Surrogate-model predictions

Within surrogate HSE06, the sulfur–sodium complex (S_C–Na_Si) in 3C-SiC (remark: shallow levels aren't counted) is found to have a (1+/0) defect level above the top of the valence band of 0.47 eV.
Within estimated HSE06, the zinc–strontium complex (Zn_Al–Sr_Al) in zinc-blende AlAs (remark: shallow levels aren't counted) is found to have a (0/1−) defect level above the top of the valence band of 0.57 eV.
Within estimated HSE06, the rhenium–calcium complex (Re_W–Ca_W) in 2H-WS2 (P63/mmc) (remark: shallow levels aren't counted) is found to have a (0/1−) defect level above the top of the valence band of 0.21 eV.
The cobalt–tungsten complex (Co_i–W_Zr) in zircon-type ZrSiO4 was studied in surrogate HSE06 (remark: shallow levels aren't counted), where its (4+/3+) defect level above the top of the valence band equals 2.05 eV.